Estimated by a model fitted to DFT

ML-predicted hybrid DFT (HSE06) predicts that Be on Hf's site next to interstitial Cr in monoclinic HfO2 (P21/c) has a binding energy of the complex (Be_Hf[2−] + Cr_i[−] → (Be_Hf-Cr_i)[3−], positive means attraction) of 0.49 eV.
ML-predicted hybrid DFT (HSE06) predicts that the complex formed by a Mn interstitial defect and the N self-interstitial in hexagonal GaN has a binding energy of the complex (Mn_i[0] + N_i[0] → (Mn_i-N_i)[0], positive means attraction) of 1.76 eV.
estimated hybrid DFT (HSE06) predicts that the complex formed by a W atom occupying an Al lattice site and a Zn atom occupying an Al lattice site in 2H-AlN has a binding energy of the complex (W_Al[0] + Zn_Al[−] → (W_Al-Zn_Al)[−], positive means attraction) of 0.12 eV.